Approximate values: calculated results with some random noise added.

Here the impurity-vacancy binding energy (positive for attraction) for Vac_Ir-mediated Ru_Ir diffusion in Ir is given by approximate r2SCAN as -0.1 eV.
Modelling migration of the aluminum interstitial in monoclinic HfO2 (q=+3) with approximate HSE06, one finds that the migration barrier within the (1 0 0) plane is 2.38 eV.
Approximate HSE06+SOC | the interface of In0.6875Al0.3125P0.8125Sb0.1875 with Al0.625Ga0.375As0.5Sb0.5 on InP(110) | barrier height for electrons going from In0.6875Al0.3125P0.8125Sb0.1875 to Al0.625Ga0.375As0.5Sb0.5 | 0.33 eV
For a system consisting of Vac_Hf-mediated W_Hf diffusion in polar orthorhombic HfO2 (q=-2), the approximate r2SCAN highest transition-state energy among solute hops is about 3.20 eV.
The approximate r2SCAN functional places the interface segregation energy with respect to a bulk-like site in GaN for the Al0.25Ga0.75N/GaN(0001) heterostructure with an interfacial N atom replaced by Sb (incorporated dose: 0.71x10^14 at/cm2) at about 0.0 eV.
This section concerns interstitial chlorine at the interface of Si0.5Ge0.5 grown on (001)-oriented germanium (incorporated dose: 0.78x10^14 at/cm2) (remark: the alloy is an ordered stand-in), whose interface segregation energy with respect to a bulk-like site in Si0.5Ge0.5 in approximate r2SCAN is 0.05 eV.
Approximate HSE06+SOC predicts the barrier height for electrons going from In0.5Ga0.5P to In0.0625Ga0.9375As for the interface of Ga0.5In0.5P with Ga0.9375In0.0625As on GaAs(001) to be -0.3 eV.
Approximate PBE0 predicts the binding energy E_b ((Mg_Si–O_N)^{•} from Mg_Si^{×} + O_N^{•}, energy released on pairing) for a pair made of magnesium incorporated on the silicon sublattice and oxygen incorporated on the nitrogen sublattice (Mg_Si–O_N) in beta-Si3N4 to be about 0.8 eV.
Checked the approximate r2SCAN+rVV10 with HSE06 band edges barrier height for electrons going from PtSeS to Mo0.5W0.5S2 for a W0.5Mo0.5S2/PtSeS van der Waals heterostructure and got about 0.74 eV.
We report the approximate r2SCAN migration energy along [0 0 1] for migration of the fluorine interstitial in α-quartz GeO2 (q=+1) as 0.90 eV.
